Values estimated by a neural network for real and hypothetical materials

crystal & space group & system & functional & remark & result \\
\hline
BaPd(010) (Cmcm)/GaSb(110) (F-43m) Schottky contact & - & - & ML-r2SCAN+rVV10 with HSE06 band edges & this method failed a lab check & electron barrier 0.52 eV \\
Li$_5$TaO$_5$ & C2/m & nitrogen incorporated on the oxygen sublattice (N$_{O}$) & ML-HSE06 & further charges may be stable & transition level above valence band (0/-1) 1.68 eV \\
selenium dioxide & Pbca & (010) face, from the bulk band edges & ML-HSE06 & - & ionization potential 8.35 eV \\
La$_2$Mn$_3$Rh$_4$ & P2$_1$/c & (001) face & ML-r2SCAN & - & surface energy 1.47 J/m² \\
AlGaAs$_2$(100) (P-4m2) [zincblende (110)] with a Pd$_3$S(110) (Cmcm) overlayer & - & - & ML-r2SCAN+rVV10 & this method failed a lab check & work of separation 2.07 J/m² \\
Sr$_3$As$_4$(010) (Fdd2) grown on La$_2$O$_3$(110) (Ia-3) & - & - & ML-r2SCAN+rVV10 with HSE06 band edges & - & valence offset (film less substrate) 2.60 eV \\
AlCr$_3$Ni$_{42}$Pd$_2$ & Pm & - & ML-PBEsol & - & shear modulus 99 GPa \\
C$_3$H$_9$IN$_6$O & P-1 & neutral carbon vacancy (V$_{C}$), C-rich & ML-r2SCAN & - & formation energy 1.06 eV \\